Values estimated by a neural network for real and hypothetical materials (not calculations):

1. BaAu2F8 (I422): ML-r²SCAN phonon free energy F_ph(200 K) 22 meV/atom
2. SnCa₄Po₅ (I4): ML-r²SCAN phonon free energy F_ph(200 K) -24 meV/atom
3. La3Ga6Ge3C (P63mc): ML-r²SCAN phonon free energy F_ph(200 K) 4 meV/atom
4. Cd₃Ti₆NaRbO₁₆ (P1̄): ML-r²SCAN phonon free energy F_ph(200 K) 52 meV/atom
5. TlBi7Rh8S3O21 (Pc): ML-r²SCAN phonon free energy F_ph(200 K) 44 meV/atom
6. Rb₂Se (rubidium selenide) (Fm3̄m): ML-r2SCAN+rVV10 phonon free energy F_ph(200 K) -33 meV/atom
7. NaAlSi₅ (sodium aluminum silicide) (Cmc2₁): ML-r²SCAN phonon free energy F_ph(200 K) 37 meV/atom
8. Ga₃TaO₇ (gallium tantalum oxide) (Pnma): ML-r²SCAN phonon free energy F_ph(200 K) 61 meV/atom
9. Ge₂MnAl (Fm3̄m): ML-r²SCAN phonon free energy F_ph(200 K) 9 meV/atom
10. ZnCO₃ (R3̄c): ML-r²SCAN phonon free energy F_ph(200 K) 95 meV/atom
11. Ca₂HgO₃ (calcium mercury oxide) (Imm2): ML-r²SCAN phonon free energy F_ph(200 K) 32 meV/atom
12. MgGeS₃ (P2₁/m): ML-r2SCAN+rVV10 phonon free energy F_ph(200 K) 26 meV/atom